Machine-learning estimates, not calculations

SrTl(110) (Pm-3m) deposited on K2Te(111) (Fm-3m); ML-estimated r2SCAN+rVV10 (remark: this method failed a lab check: work of separation); work of separation: 0.32 J/m²
Ag(110) (Fm-3m) deposited on Pt3Ge(211) (I4/mcm); ML-estimated r2SCAN+rVV10; work of separation: 2.33 J/m²
LaRh2(110) (Fd-3m) deposited on Ti2O(0001) (P-3m1); ML-estimated r2SCAN+rVV10; work of separation: 4.55 J/m²
Pb(111) in contact with B-terminated Mo2B(001); ML-estimated r2SCAN+rVV10 (remark: this method has passed no lab check, and failed one on pairs that react); work of separation: 1.6 J/m²